These calculated values have been blurred a little, so none is exact

monoclinic HfO2 (P21/c), Sc on Hf's site next to Si on Hf's site | approximate HSE06 | (0/-) defect level above the top of the valence band: 0.88 eV